Machine-learning estimates, not calculations

surrogate r2SCAN predicts that interstitial zirconium diffusion in hexagonal tungsten disulphide (P6_3/mmc, no. 194) (bulk 2H, +1 charge state) has a migration barrier of 1.7 eV.
surrogate r2SCAN gives diffusion of the Fe_Hf-V_Hf complex in orthorhombic hafnium dioxide (Pca2_1, no. 29) (polar orthorhombic, -3 charge state) a migration barrier of 2.78 eV.
estimated HSE06 gives carbon at the phosphorus position next to rhenium at the gallium position in gallium(III) phosphide a binding energy (energy cost of separating the pair) for C_P′ + Re_Ga^{••} ⇌ (C_P-Re_Ga)^{•} of 0.98 eV.
ML-predicted HSE06 predicts that Sb on Al's site next to interstitial Cr in theta-Al2O3 (C2/m) (remark: shallow levels aren't counted) has an ε(5+/4+) − Ev of 0.28 eV.
ML-estimated HSE06 predicts that niobium at the gallium position next to fluorine in an interstitial position in gallium(III) arsenide has a binding energy (energy cost of separating the pair) for neutral pair from neutral constituents of 1.22 eV.
ML-estimated HSE06 predicts that vanadium at the carbon position next to zinc at the carbon position in 4H-carborundum (remark: shallow levels aren't counted) has an ε(3+/2+) − Ev of 0.06 eV.
ML-r2SCAN gives interstitial arsenic diffusion in cubic zinc(II) sulfide (F-43m, no. 216) (zinc-blende, +1 charge state) a migration barrier of 0.74 eV.
ML-HSE06 gives phosphorus at the nitrogen position next to manganese in an interstitial position in c-boron nitride (remark: shallow levels aren't counted) an ε(2+/+) − Ev of 2.39 eV.
ML-estimated HSE06 predicts that titanium at the zirconium position next to tungsten at the zirconium position in monoclinic zirconium oxide (P2_1/c, no. 14) has a binding energy (energy cost of separating the pair) for Ti_Zr^{×} + W_Zr^{•} ⇌ (Ti_Zr-W_Zr)^{•} of 0.14 eV.
ML-predicted HSE06 predicts that an indium-vacancy complex in diamond (carbon) has a binding energy (energy cost of separating the pair) for EF at midgap of 8.96 eV.
ML-estimated HSE06 predicts that Na on La's site next to Na on La's site in rhombohedral LaAlO3 (R-3c) has a binding energy (energy cost of separating the pair) for EF at the VBM of 0.66 eV.
ML-predicted HSE06 gives Mg on Ga's site next to Y on Ga's site in wurtzite GaN (P63mc) (remark: shallow levels aren't counted) an acceptor ionization energy (0/-) of 0.21 eV.
ML-predicted HSE06 predicts that bromine at the nitrogen position next to a silicon-on-nitrogen antisite defect in β-trisilicon tetranitride (remark: shallow levels aren't counted) has an ε(3+/+) − Ev of 1.93 eV.
surrogate r2SCAN predicts that Sn migration by the interstitial mechanism in Cu2O (Pn-3m) (cuprite, charge +4) has a migration barrier of 1.06 eV.
ML-HSE06 predicts that Se migration by the vacancy mechanism in CaF2 (Fm-3m) (fluorite-type, on F's site, paired with a vacancy of F, charge 0) has a migration barrier of 2.04 eV.
ML-estimated HSE06 gives Na on In's site next to interstitial O in bixbyite In2O3 (Ia-3) (remark: shallow levels aren't counted) an ε(-/2-) − Ev of 2.21 eV.